| formula | symmetry | case | theory | remark | result |
|---|---|---|---|---|---|
| potassium pentafluorobismuthate(III) | Pnma | - | ML-DFT (r2SCAN) | without LO-TO splitting | highest Γ-point phonon frequency 436 cm-1 |
| amorphous ZrO₂ with a W₃Nb metal gate | - | - | ML-DFT (r2SCAN) | a learned potential made the glass | rigid work of separation 3.28 J/m2 |
| aluminum orthoniobate | P2/c | niobium-site vacancy, Δμ at the growth limit of lowest defect ΔHf | ML-r2SCAN with HSE06 band edges | further charges may be stable | energy of defect formation with the Fermi level at the gap centre 6.80 eV |
| interface of InₓGa₁₋ₓAs (x = 0.375) with Al₀.₆₈₇₅Ga₀.₃₁₂₅As₀.₃₁₂₅Sb₀.₆₈₇₅, strained to InP (001) | - | - | ML-HSE06+SOC | this method failed a lab check | conduction band discontinuity ΔEc (positive if higher in the second layer) 0.96 eV |
| anti-ThCr2Si2-type La₂BiO₂(103) on a tetragonal PbTiO₃(100) substrate | - | - | ML-r2SCAN+rVV10 | this method failed a lab check | work of separation 1.62 J/m2 |
| PbNa₂Rb₃F₉ | P3̄m1 | (101̄0) facet | ML-r2SCAN+rVV10 | - | valence band maximum below the vacuum level 7.03 eV |
| Nd2SiO5 | C2/c | - | ML-hybrid DFT (HSE06) | - | ε(0) 12.2 |
| amorphous tungsten-tellurium (19 at.% W and 81 at.% Te) | - | - | ML-r2SCAN+rVV10 | a learned potential made the glass | density ρ 6.38 g/cc |
| ZnF₂(100)–NiAl(110) interface | - | - | ML-r2SCAN+rVV10 | this method failed a lab check | work of separation 0.89 J/m2 |
| Nb₂CS₂/monolayer SnO | - | - | ML-r2SCAN+rVV10 with HSE06 band edges | this method failed a lab check | electron injection barrier 3.14 eV |
| alpha-cuprous tetrachloroaluminate | - | - | ML-r2SCAN+rVV10 | - | K0 16.6 GPa |
| Hf₅Si₃O | P6₃/mcm | (101̄1) facet | ML-DFT (r2SCAN) | - | γ_surf 2.09 J/m2 |
| LiInC₂S₆ | P2₁/c | - | ML-DFT (r2SCAN) | - | ε(0) 10.1 |
| interface of InₓGa₁₋ₓAs (x = 0.25) with In₀.₉₃₇₅Ga₀.₀₆₂₅As₀.₄₃₇₅P₀.₅₆₂₅, strained to Si₀.₇₅Ge₀.₂₅ (001) | - | - | ML-HSE06+SOC | this method failed a lab check | conduction band discontinuity ΔEc (positive if higher in the second layer) -0.13 eV |
| Ga₃Be₂BO₈ | R3 | - | ML-hybrid DFT (HSE06) | - | predicted bandgap energy 5.54 eV |
| Al₂InN₃ | P6₃mc | indium-site vacancy | ML-hybrid DFT (HSE06) | further charges may be stable | E(0/1-) - E_VBM 1.49 eV |
| crystalline PtC on amorphous HfSiO4 | - | - | ML-DFT (r2SCAN) | a learned potential made the glass; this method failed a lab check | effective metal work function 5.02 eV |
| HfCd | P4/nmm | (100) surface | ML-DFT (r2SCAN) | - | γ_surf 1.57 J/m2 |
| TaBa₃Ge₄NO₁₀ | P4mm | - | ML-DFT (r2SCAN) | - | clamped-ion permittivity ε∞ computed with the r2SCAN functional 4.35 |
| Ga₂Zr₂Mg | P4/mbm | - | ML-DFT (r2SCAN) | - | heat of formation -0.54 eV atom⁻¹ |
| Pm-3m VTc(100) on P4/nmm Bi2OS2(001) | - | - | ML-r2SCAN+rVV10 with HSE06 band edges | this method failed a lab check | electron injection barrier -0.35 eV |
| amorphous aluminum-silicon-sulfur (10 at.% Al, 76 at.% Si and 14 at.% S) | - | - | ML-r2SCAN with HSE06's shift | a learned potential made the glass; this method failed a lab check | predicted optical gap E_opt from Tauc extrapolation 1.50 eV |
| Al0.5625Ga0.4375As0.0625Sb0.9375/InAs0.125P0.5Sb0.375 on InSb(001) | - | - | ML-HSE06+SOC | this method failed a lab check | valence band discontinuity ΔEv (positive if higher in the first layer) 0.09 eV |
| Y₃Ba | P4/mmm | - | ML-DFT (r2SCAN) | - | ωp 2.06 eV |